Q: What does ML-r2SCAN with HSE06 band edges give for Li on Cd's site in Mg4CdS5 [R-3m] (remark: further charges may be stable)?
A: The transition level ε(0/-1) measured from the VBM is 0.16 eV.

Task: estimate the ML-r2SCAN+rVV10 result for H₃₁Ta₆₉ glass (mass density 2.272 g cm⁻³) (remark: a learned potential made the glass).
Answer: elastic modulus (E) 181 GPa

Q: What does ML-r2SCAN give for the (001) facet of WGa₆Sn intermetallic [P4/mmm]?
A: The surface energy γ is 0.72 J/m².

Task: estimate the ML-r2SCAN+rVV10 result for ZnTh₄N₆ (zinc thorium nitride) [Pnma].
Answer: predicted band-gap energy 1.20 eV